To the reader: each result here is what a machine-learned model estimates the named functional would give, not a calculation or measurement. Some random noise has been added.

In ML-estimated HSE06, the neutral-state binding energy associated with a defect pair in silicon with the Hf_Si substitutional defect next to substitutional Al on the Si site is 0.4 eV.
For a pair of adjacent defects in SiGe, ordered as zinc blende (the real alloy is random) comprising Cr substituting for Ge and the Ta_i defect, ML-estimated HSE06 gives the pair binding strength (energy by which the neutral pair lies below its separate neutral constituents) as 2.7 eV.
The predicted relaxed work of separation (cost per unit area of detaching the film, with the impurity on the more favourable face) for Sn(100) on TiSi2(010) (C49 structure) with C at 1/4 monolayer coverage where the two meet (remark: this method has passed no lab check, and failed one on pairs that react), using ML-estimated r2SCAN+rVV10, is 0.8 J/m².
Result for an empty Sr lattice site next to Zn at a site normally held by Sr in tetragonal SrTiO3, ML-estimated HSE06 level, binding energy (energy released when two neutral defects form a neutral pair): about 0.32 eV.
We consider the Hf interstitial at the junction of Pb and Si(001) (remark: an idealized interface), for which the ML-estimated r2SCAN segregation energy is -1.9 eV.
This section concerns the O_i defect at the junction of NbPt2 and Si(111) (remark: an idealized interface), whose segregation energy (dopant energy at the best interface site minus that inside the semiconductor) in ML-estimated r2SCAN is -0.53 eV.
Modelling the Ta-on-Ca substitution and N at an interstitial site side by side in CaF2 with ML-estimated HSE06, one finds that the neutral-state binding energy is about 6.94 eV.
The ML-estimated HSE06 neutral-pair binding energy for germanium containing the Mo_i defect and W substituting for Ge as nearest neighbours is 2.3 eV.
